Compound; Space group; Theory; Formation energy per atom [eV per atom]
BiCu3Pu2S6; #12; ML-DFT (r2SCAN); -1.04
ordered Hf0.5Ti0.5Au; #99; ML-DFT (r2SCAN); -0.49
Ga5GeLa3O14; #143; ML-r2SCAN+rVV10; -2.70
Hg2S3Sr; #2; ML-r2SCAN+rVV10; -0.95
C18H16INO; #4; ML-r2SCAN+rVV10; -0.03
KNaO5PrTa; #2; ML-DFT (r2SCAN); -2.94
YTiNbMo2O12; Cm; ML-r2SCAN+rVV10; -2.77
Cu5In6NiTi3Zr9; #187; ML-DFT (r2SCAN); -0.31
HfNb2Se6; C2/m; ML-r2SCAN+D4; -1.13
NPt3Rh6Si2Sr18; #38; ML-DFT (r2SCAN); -0.47
CoMg8; #139; ML-DFT (r2SCAN); 0.10
MgRu2Te5; #4; ML-DFT (r2SCAN); -0.46
FeK3O13Pu3Rb3; #62; ML-r2SCAN+U; -2.37
AuNa2Y; #160; ML-r2SCAN+rVV10; -0.32
CrCu3Se4; #31; ML-r2SCAN+rVV10; -0.32
In2MoNi9; #123; ML-DFT (r2SCAN); -0.06